Estimated by a model fitted to DFT

ThN(100) (Fm-3m) deposited on SrWO4(101) (I41/a) | estimated r2SCAN+rVV10 (remark: this method failed a lab check: work of separation) | work of separation 1.02 J/m²
YRh2(111) (Fd-3m) deposited on YAlO3(110) (Pnma) | estimated r2SCAN+rVV10 (remark: this method failed a lab check: work of separation) | work of separation 2.47 J/m²
Fm-3m Au(110) on Pm-3m ScPt3(111) | estimated r2SCAN+rVV10 | work of separation 2.84 J/m²
NiSb(10-11) (P63/mmc) deposited on AgAlTe2(103) (I-42d) | estimated r2SCAN+rVV10 (remark: this method failed a lab check: work of separation) | work of separation 1.31 J/m²
Cu3Au(111)/Y2Si2O7(111) interface | estimated r2SCAN+rVV10 (remark: this method failed a lab check: a work of adhesion's change between two substrates) | work of separation 0.81 J/m²
LaZn(110) (Pm-3m) deposited on MnTe(10-12) (P63/mmc) | estimated r2SCAN+rVV10 (remark: this method failed a lab check: work of separation) | work of separation 1.36 J/m²
VTc(110) (Pm-3m) deposited on Pd7Se2(001) (P21/c) | estimated r2SCAN+rVV10 | work of separation 3.76 J/m²
MoTe2(001) (P21/m) deposited on Mo2GaC(10-10) (P63/mmc) | estimated r2SCAN+rVV10 | work of separation 0.83 J/m²
Y(0001) on SnO2(100) (rutile structure) | estimated r2SCAN+rVV10 (remark: this method failed a lab check: a work of adhesion's change between two substrates) | work of separation 5.9 J/m²
Pb(111) (Fm-3m) deposited on Cu3Ge(100) (Pmmn) | estimated r2SCAN+rVV10 | work of separation 1.55 J/m²
In(110) (I4/mmm) deposited on ZnSnF6(11-20) (R-3) | estimated r2SCAN+rVV10 (remark: this method failed a lab check: work of separation) | work of separation 0.8 J/m²
Pt(111) (Fm-3m) deposited on RuAl2(101) (Fddd) | estimated r2SCAN+rVV10 (remark: this method failed a lab check: work of separation) | work of separation 4.86 J/m²
SrHg(100) (Pm-3m) deposited on InGaSb2(001) (P-4m2) [zincblende (100)] | estimated r2SCAN+rVV10 (remark: this method failed a lab check: work of separation) | work of separation 1.52 J/m²
I-4 Ti3Ge(110) on I41/amd Sn(110) | estimated r2SCAN+rVV10 | work of separation 2.17 J/m²
Pm-3m SrTiO3(110) on I-4 ZnIn2Se4(100) | estimated r2SCAN+rVV10 | work of separation 0.27 J/m²
Cmcm NbB(001) on I41/amd Sn(100) | estimated r2SCAN+rVV10 | work of separation 2.67 J/m²
Au(110) (Fm-3m) deposited on Ti3InN(100) (Pm-3m) | estimated r2SCAN+rVV10 | work of separation 3.07 J/m²
Sr(001)/TiB(101) interface | estimated r2SCAN+rVV10 (remark: this method has passed no lab check, and failed one on pairs that react) | work of separation 1.87 J/m²
Cs2PtCl6(111) (Fm-3m) deposited on YSF(0001) (P63/mmc) | estimated r2SCAN+rVV10 | work of separation 0.36 J/m²
Rb2Se(110) (Fm-3m) deposited on ZnSe(110) (F-43m) | estimated r2SCAN+rVV10 | work of separation 0.59 J/m²
TiSi2(010) (Cmcm) deposited on ZrGe(010) (Pnma) | estimated r2SCAN+rVV10 | work of separation 3.04 J/m²
P-6m2 NbN(10-10) on I41/amd Mo2N(101) | estimated r2SCAN+rVV10 | work of separation 3.35 J/m²
P4/nmm ZrS(001) on F-43m GaP(100) | estimated r2SCAN+rVV10 (remark: this method failed a lab check: work of separation) | work of separation 0.43 J/m²
YP(100) (Fm-3m) deposited on BiInO3(110) (Pna21) | estimated r2SCAN+rVV10 (remark: this method failed a lab check: work of separation) | work of separation 1.1 J/m²
GaSe(0001) (P-6m2) deposited on La3TaO7(110) (Cmcm) | estimated r2SCAN+rVV10 | work of separation 0.3 J/m²
I4/mmm MoSi2(001) on P6222 TaGe2(0001) | estimated r2SCAN+rVV10 | work of separation 2.79 J/m²
MgSe2(110) (Pa-3) deposited on RuSi(110) (P213) | estimated r2SCAN+rVV10 | work of separation 1.98 J/m²
FeNi3(111) (Pm-3m) deposited on YCu5(11-21) (P6/mmm) | estimated r2SCAN+rVV10 | work of separation 3.57 J/m²
Co2MnSi(111) (Fm-3m) deposited on Rb2PbCl6(110) (Fm-3m) | estimated r2SCAN+rVV10 (remark: this method failed a lab check: work of separation) | work of separation 1.88 J/m²
Al(111) (Fm-3m) deposited on Nd2O2Se(01-11) (P-3m1) | estimated r2SCAN+rVV10 (remark: this method failed a lab check: work of separation) | work of separation 0.91 J/m²
Cu3Au(111)/corundum-structured In2O3(01−12) interface | estimated r2SCAN+rVV10 (remark: this method failed a lab check: a work of adhesion's change between two substrates) | work of separation 1.58 J/m²
NdGaO3(110) (Pnma) deposited on ZnF2(101) (P42/mnm) | estimated r2SCAN+rVV10 | work of separation 1.54 J/m²